# Properties predicted by machine learning for known or invented materials

bilayer NiTe by ML-r²SCAN+rVV10 (remark: this method failed a lab check) => separation energy per unit area 0.607 J m-2
bilayer Mg2Al2Se5 by ML-r²SCAN+rVV10 (remark: this method failed a lab check) => separation energy per unit area 0.239 J m-2
bilayer RuOTe2 by ML-r²SCAN+rVV10 (remark: this method failed a lab check) => separation energy per unit area 0.442 J m-2
bilayer TaFeTe3 by ML-r²SCAN+rVV10 (remark: this method failed a lab check) => separation energy per unit area 0.334 J m-2
bilayer Ta3IrSe8 by ML-r²SCAN+rVV10 (remark: this method failed a lab check) => separation energy per unit area 0.342 J m-2
bilayer Nb3Se2 by ML-r²SCAN+rVV10 (remark: this method failed a lab check) => separation energy per unit area 0.483 J m-2
bilayer BiRhTe4 by ML-r²SCAN+rVV10 (remark: this method failed a lab check) => separation energy per unit area 0.496 J m-2
bilayer Ti2CSe2 by ML-r²SCAN+rVV10 (remark: this method failed a lab check) => separation energy per unit area 0.371 J m-2